Surrogate-model predictions

{"compound": "Cs(100)/Cr₃C₂(001) interface", "method": "surrogate r2SCAN+rVV10", "work of separation (WoS) [J/m²]": 0.72}
{"compound": "MnGa(001)/Hf₂Te(001) interface", "method": "surrogate r2SCAN+rVV10", "work of separation (WoS) [J/m²]": 2.03}
{"compound": "GaAs(100)/KZnF₃(100) interface", "method": "surrogate r2SCAN+rVV10", "work of separation (WoS) [J/m²]": 0.9}
{"compound": "Pnma PdGe(111) on P63/mmc Nb2GaC(0001)", "method": "surrogate r2SCAN+rVV10", "work of separation (WoS) [J/m²]": 4.12}
{"compound": "Zr₂InN(101̄0)/Sr₂Ge(100) interface", "method": "surrogate r2SCAN+rVV10", "remark": "this method failed a lab check: work of separation", "work of separation (WoS) [J/m²]": 0.79}
{"compound": "Fd-3m LuIr2(110) on P4/mbm Hf3Ge2(110)", "method": "surrogate r2SCAN+rVV10", "work of separation (WoS) [J/m²]": 5.08}
{"compound": "Tl(0001)/V₃B₄(001) interface", "method": "surrogate r2SCAN+rVV10", "work of separation (WoS) [J/m²]": 2.29}
{"compound": "CuMnAs(001)/Au(100) interface", "method": "surrogate r2SCAN+rVV10", "work of separation (WoS) [J/m²]": 3.1}
{"compound": "Pb(111)/LiCl(100) interface", "method": "surrogate r2SCAN+rVV10", "remark": "this method failed a lab check: work of separation", "work of separation (WoS) [J/m²]": 0.28}
{"compound": "Ir₂Si(100)/NiSb₂(010) interface", "method": "surrogate r2SCAN+rVV10", "work of separation (WoS) [J/m²]": 2.97}
{"compound": "P63/mmc Be(10-11) on Cmcm AgCuS(100)", "method": "surrogate r2SCAN+rVV10", "remark": "this method failed a lab check: work of separation", "work of separation (WoS) [J/m²]": 1.72}
{"compound": "YIr₂(111)/In(101) interface", "method": "surrogate r2SCAN+rVV10", "work of separation (WoS) [J/m²]": 3}
{"compound": "I-42m Cu2ZnGeS4(001) on I-42m Cu2WS4(001)", "method": "surrogate r2SCAN+rVV10", "work of separation (WoS) [J/m²]": 0.6}
{"compound": "Ia-3 Sc2O3(100) on P42/mnm RuIn3(001)", "method": "surrogate r2SCAN+rVV10", "work of separation (WoS) [J/m²]": 1.59}
{"compound": "Mo(110)/B-terminated TaB₂(0001) stack", "method": "surrogate r2SCAN+rVV10", "remark": "this method has passed no lab check, and failed one on pairs that react", "interfacial cleavage energy [J/m²]": 4.75}
{"compound": "TiSi₂(010) (Cmcm)/TeO₃(011̄2) interface", "method": "surrogate r2SCAN+rVV10", "remark": "this method failed a lab check: work of separation", "work of separation (WoS) [J/m²]": 6.46}
{"compound": "Fm-3m ErAs(100) on I4/mmm La2BiO2(101)", "method": "surrogate r2SCAN+rVV10", "work of separation (WoS) [J/m²]": 0.95}
{"compound": "C2/c GdNbO4(22-1) on P-1 Bi4O7(010)", "method": "surrogate r2SCAN+rVV10", "work of separation (WoS) [J/m²]": 0.5}
{"compound": "Im-3m W(111) on I41/a CaWO4(001)", "method": "surrogate r2SCAN+rVV10", "remark": "this method failed a lab check: work of separation", "work of separation (WoS) [J/m²]": 1.84}
{"compound": "Fm-3m ScSb(100) on Fm-3m RbI(100)", "method": "surrogate r2SCAN+rVV10", "remark": "this method failed a lab check: work of separation", "work of separation (WoS) [J/m²]": 0.25}
{"compound": "Bi₁₂SiO₂₀(100)/SnTe(100) interface", "method": "surrogate r2SCAN+rVV10", "work of separation (WoS) [J/m²]": 0.69}
{"compound": "NiGe(101)/Ac(111) interface", "method": "surrogate r2SCAN+rVV10", "work of separation (WoS) [J/m²]": 2.78}
{"compound": "Ta₃S₂(010)/KAuO₂(011) interface", "method": "surrogate r2SCAN+rVV10", "remark": "this method failed a lab check: work of separation", "work of separation (WoS) [J/m²]": 0.38}
{"compound": "AuSn(101̄0)/Hf₃Si₂(100) interface", "method": "surrogate r2SCAN+rVV10", "work of separation (WoS) [J/m²]": 2.68}
{"compound": "P63/mcm Ti5Si3(10-11) on P21/m HfSe3(001)", "method": "surrogate r2SCAN+rVV10", "remark": "this method failed a lab check: work of separation", "work of separation (WoS) [J/m²]": 2.69}
{"compound": "TeO₃(101̄1)/Si₂N₂O(010) interface", "method": "surrogate r2SCAN+rVV10", "work of separation (WoS) [J/m²]": 3.36}
{"compound": "P21/m ZrTe3(001) on I-42d CuAlS2(101)", "method": "surrogate r2SCAN+rVV10", "remark": "this method failed a lab check: work of separation", "work of separation (WoS) [J/m²]": 0.31}
{"compound": "TiO(001)/Y₂BiO₂(103) interface", "method": "surrogate r2SCAN+rVV10", "work of separation (WoS) [J/m²]": 1.73}
{"compound": "Li₂Se(111)/InTaO₄(010) interface", "method": "surrogate r2SCAN+rVV10", "work of separation (WoS) [J/m²]": 0.77}
{"compound": "KBr(100)/SnTe(100) interface", "method": "surrogate r2SCAN+rVV10", "work of separation (WoS) [J/m²]": 0.34}
{"compound": "ZnSnF₆(011̄2)/V₂Se₉(110) interface", "method": "surrogate r2SCAN+rVV10", "work of separation (WoS) [J/m²]": 0.23}
{"compound": "BeO(101̄0)/CaMg₂As₂(101̄1) interface", "method": "surrogate r2SCAN+rVV10", "work of separation (WoS) [J/m²]": 0.7}